These calculated values have been blurred a little, so none is exact.

The entry for a Mg(Ga)-Ca(Ga) pair in wurtzite GaN records the approximate r²SCAN transition level above valence band (0/-1) as about 0.30 eV.
Note that the approximate HSE binding energy (positive if they attract) (between neutral defects) for a Ga(i)-B(Ga) pair in wurtzite GaN is 3.33 eV.
In approximate HSE, the transition level below conduction band (-1/-2) associated with a V(O)-Ge(Al) pair in corundum (Al2O3) (remark: Ge_Al–v_O can rearrange into a lower defect) is 1.22 eV.
For a system consisting of substitutional Sn on Si site 1 of plane 2, with 4 Si nearest neighbors, in sample 4 of an amorphous Ni0.50Si0.50 contact to Si, the approximate HSE06 + SOC segregation energy from the bulk is about -0.1 eV.
For Be on In's site next to C on P's site in zinc-blende InP (F-43m), the metastable transition level below conduction band (0/-1) expected from approximate HSE is 1.08 eV.
In this work, the vacancy formation energy for diffusion of Nb-site Ag via Nb vacancies in Nb (Im-3m, no. 229, bcc) at the approximate r²SCAN level is about 3.36 eV.
For diffusion of Ru-site Mg via Ru vacancies in Ru (P6_3/mmc, no. 194, hcp), we find the approximate r²SCAN activation energy of diffusion to be about 4.9 eV.
For the segregation energy from the bulk for Al for Si in the film (site 7, with 6 Ti and 2 Si as neighbours) at a contact of amorphous Ti0.50Si0.50 on Si, sample 1, the approximate HSE06 + SOC value is about -1.27 eV.
Estimated binding energy (positive if they attract) (F_O(+1) + Mg_Al(-1) → F_O–Mg_Al(0)) for a Mg(Al)-F(O) pair in theta-Al2O3 (approximate HSE): about 0.8 eV.
Checked the approximate r²SCAN activation energy of diffusion for diffusion of Al-site Sn via Al vacancies in Al (Fm-3m, no. 225, fcc) and got 0.97 eV.
The upper bound on the migration barrier (in all three dimensions) that approximate r²SCAN assigns to Co(i) migration in lanthanum aluminum oxide LaAlO3 (R-3c, no. 167, rhombohedral, +1 charge state) (remark: At the highest saddle the closed shell isn't the lowest electronic state; If the spin changes on the way, to 2 unpaired electrons, the barrier in r2SCAN could be as low as 1.99 eV; If the spin changes on the way, to 2 unpaired electrons, the barrier in HSE06 could be as low as 1.74 eV) is about 3.13 eV.
Here the binding energy (positive if they attract) (Fermi level at the host's own trapped hole's level) for Sr on Hf's site next to Y on Hf's site in HfZrO4 (Pc, an ordered alloy) (remark: the host may rearrange around Sr_Hf–Y_Hf(+2); the host may rearrange around Sr_Hf(+2); the host may rearrange around Y_Hf(+1)) is given by approximate HSE as 0.25 eV.
Property: hole barrier from the first layer into the second; system: PbZr0.25Sn0.75O3/LaScO3 on PbZr0.25Sn0.75O3(001); approximate dielectric-dependent hybrid + SOC value: 0.45 eV.
